# Estimates from a network trained on simulations (not simulated directly)

We ran ML-r²SCAN on Sr dissolved in Cu at 450 K and found that its free energy of grain boundary segregation is -1.99 eV.